Estimated by a model fitted to DFT

Rb2Se (110) (Fm-3m)/AlInAs2 (100) (P-4m2) [zincblende (110)] interface; ML-predicted r²SCAN+rVV10; W_sep: 0.8 J/m2
R32 Ni3S2(21-31) on P63/mmc BN(0001); ML-predicted r²SCAN+rVV10 (remark: this method failed a lab check: work of separation); W_sep: 0.3 J/m2
NbRh3 (110) (Pm-3m)/YPtSb (110) (F-43m) interface; ML-predicted r²SCAN+rVV10 (remark: this method failed a lab check: work of separation); W_sep: 3.3 J/m2
Y2BiO2 (103) (I4/mmm)/NbGa3 (112) (I4/mmm) interface; ML-predicted r²SCAN+rVV10; W_sep: 1.4 J/m2
Si3N4 (10-10) (P63/m)/PbS (111) (Fm-3m) interface; ML-predicted r²SCAN+rVV10; W_sep: 2.2 J/m2
Ni2B (110) (I4/mcm)/Ac (111) (Fm-3m) interface; ML-predicted r²SCAN+rVV10; W_sep: 4.1 J/m2
As2S3 (010) (P21/c)/SrAgP (0001) (P63/mmc) interface; ML-predicted r²SCAN+rVV10; W_sep: 0.9 J/m2
HfSi (001) (Pnma)/YF3 (101) (Pnma) interface; ML-predicted r²SCAN+rVV10 (remark: this method failed a lab check: work of separation); W_sep: 0.9 J/m2
CuAl (11-2) (C2/m)/Sr3SnO (110) (Pm-3m) interface; ML-predicted r²SCAN+rVV10; W_sep: 1.3 J/m2
YSi2 (103) (I41/amd)/Pd2Ge (10-10) (P-62m) interface; ML-predicted r²SCAN+rVV10; W_sep: 2.6 J/m2
LaTe (100) (Fm-3m)/IrO2 (101) (P42/mnm) interface; ML-predicted r²SCAN+rVV10; W_sep: 3 J/m2
Ge2ON2 (100) (Cmc21)/NaCl (110) (Fm-3m) interface; ML-predicted r²SCAN+rVV10; W_sep: 1.3 J/m2